Rough figures, taken from calculations and perturbed at random

Compound	Symmetry	Case	Theory	Remark	Result
anatase TiO₂	I4₁/amd, #141	magnesium at the titanium position neighboring nitrogen at the oxygen position	approximate HSE	-	E_b (energy cost of separating the pair) for Mg_Ti²⁻ + N_O⁴⁺ ⇌ (Mg_Ti–N_O)²⁺ 1.56 eV
h-BN	P63/mmc	O on N's site next to interstitial H	approximate HSE	-	E_b (energy cost of separating the pair) for neutral defects 4.39 eV
monoclinic HfO2	P21/c	Mg on Hf's site next to a vacancy of O	approximate HSE	-	E_b (energy cost of separating the pair) for Fermi level at the conduction band minimum -0.72 eV
wurtzite AlN	P63mc	vacancy of Al next to a vacancy of N	approximate HSE	v_Al can rearrange into a lower defect	E_b (energy cost of separating the pair) for V_Al³⁻ + V_N⁺ ⇌ (V_Al–V_N)²⁻ 3.48 eV
rutile GeO₂	P4₂/mnm, #136	aluminum at the germanium position neighboring silicon at the germanium position	approximate HSE	-	E_b (energy cost of separating the pair) for neutral defects -0.15 eV
β-Ga₂O₃	-	aluminum at the gallium position neighboring lithium at the gallium position	approximate HSE	-	E_b (energy cost of separating the pair) for Al_Ga⁰ + Li_Ga⁺ ⇌ (Al_Ga–Li_Ga)⁺ -0.52 eV
baddeleyite (ZrO₂)	-	nitrogen at the oxygen position neighboring the fluorine interstitial	approximate HSE	N_O–F_i can rearrange into a lower defect; F_i can rearrange into a lower defect	E_b (energy cost of separating the pair) for N_O⁻ + Fᵢ⁻ ⇌ (N_O–Fᵢ)²⁻ 0.28 eV
4H-SiC	P63mc	As on Si's site next to S on C's site	approximate HSE	-	E_b (energy cost of separating the pair) for As_Si⁺ + S_C⁰ ⇌ (As_Si–S_C)⁺ 1.14 eV
monoclinic ordered Hf₀.₅Zr₀.₅O₂	Pc, #7	titanium at the hafnium position neighboring yttrium at the zirconium position, ordered alloy	approximate HSE	-	E_b (energy cost of separating the pair) for Ti_Hf⁰ + Y_Zr⁰ ⇌ (Ti_Hf–Y_Zr)⁰ 0.14 eV
diamond cubic Si	Fd-3m	Zn on Si's site next to interstitial F	approximate HSE	-	E_b (energy cost of separating the pair) for Fermi level in the middle of the gap 1.05 eV
alpha-Al₂O₃	R3̄c, #167	zinc at the aluminum position neighboring the hydrogen interstitial	approximate HSE	-	E_b (energy cost of separating the pair) for Zn_Al⁻ + Hᵢ⁺ ⇌ (Zn_Al–Hᵢ)⁰ 1.19 eV
zinc-blende GaAs	-	beryllium at the gallium position neighboring a gallium-on-arsenic antisite defect	approximate HSE	-	E_b (energy cost of separating the pair) for Be_Ga⁻ + Ga_As⁰ ⇌ (Be_Ga–Ga_As)⁻ 0.23 eV